Estimated by a model fitted to DFT

Compound & Symmetry & Case & Functional & Binding energy of the complex formed via Lu_Al(0) + W_Al(+2) → Lu_Al–W_Al(+2) [eV] \\
\hline
wurtzite AlN & P63mc & W replacing an Al atom beside Lu on the Al site & estimated HSE06 & 0.12 \\